Estimates, from a fitted model

Columns: ML-estimated high-frequency dielectric constant; ML-estimated Debye temperature [K]; ML-estimated energy gap [electron volts]; ML-estimated mean atomic volume [Å³]
Eu0.75Sr0.25Cd2Sb2 [P-3m1]: 16 179 0.48 29.6
K3AlLu2S6: 4.3 259 3.6 24.8
Zr0.94Cd0.06O2: 4.7 542 5.3 11.56
Na3Sc2Se4: 5.6 268 1.7 23.2
GeO0.08Se0.92: 13 218 1.2 23.1
HoZrCl7: 3.2 181 4.5 28.3
Cs6Mn2Ni9O16: 4.0 262 1.6 16.58
Fe2Se3: 11 214 0.76 18.20
Fe0.68Cu0.32Ga2Se4 [Fd-3m]: 7.9 244 1.2 23.0
K3Ca2Cl7: 2.5 248 7.6 29.4
SnIrSe [P2_1/c]: 18 317 0.9 19.86
Gd2W3O12: 3.8 295 4.4 14.81
Rb6Mg2Cr5O20: 3.2 292 2.6 16.98
HfTl2Ge3O9 [P-3c1]: 3.6 312 3.8 15.49
KNaO: 2.8 369 3.4 17.13
Li2SbAsO6 [Pnma]: 3.2 491 4.5 10.98
MnBi0.1Sb1.9Te4: 30 164 0.17 30.4
Mg2Sn3Se5: 13 235 1.2 24.9
SrGd4S7: 6.9 282 2.4 22.9
ScGeF7: 2.1 396 8.1 13.34
Tl3BrF8: 3.0 172 3.3 16.52
Dy2ZnO4: 3.7 384 4.5 14.20
Y4C3: 12 334 1.0 18.33
Zn2N6: 3.4 280 4.2 14.23